Estimated by a model fitted to DFT

c-Si, first-neighbour pair formed by an interstitial Co atom and an interstitial Na atom / surrogate HSE06 / complex binding energy for total charge +1 0.11 eV
HfO2 (space group Pca21), N on O's site next to interstitial Cu / ML-estimated HSE06 / binding energy, neutral complex from neutral partners 3.98 eV
wurtzite GaN, Cu on Ga's site next to O on N's site / ML-predicted HSE06 / reaction energy gain for Cu_Ga(-2) + O_N(+1) → Cu_Ga–O_N(-1) 1.55 eV
α-Al2O3, single P atom replacing O paired with the Fe-on-Al substitution at nearest-neighbour distance / estimated HSE06 / binding energy of the complex formed via Fe_Al(+1) + P_O(+4) → Fe_Al–P_O(+5) 0.74 eV
wurtzite AlN, single Na atom replacing Al directly beside Na at a site normally held by Al / ML-HSE06 / fixed-charge binding energy (q = -1) 0.67 eV
β-SiC, B on Si's site next to interstitial K / ML-predicted HSE06 / binding energy when E_F lies at the conduction band's bottom 0.99 eV
alpha-quartz SiO2 (space group P3221), nearest-neighbour pair of an interstitial Li atom and interstitial Be / estimated HSE06 / binding energy at E_F = mid-gap -1.38 eV
germanium, Cr occupying one Ge site directly beside S substituting for Ge / estimated HSE06 / energy released by the reaction Cr_Ge(0) + S_Ge(+2) → Cr_Ge–S_Ge(+2) 0.63 eV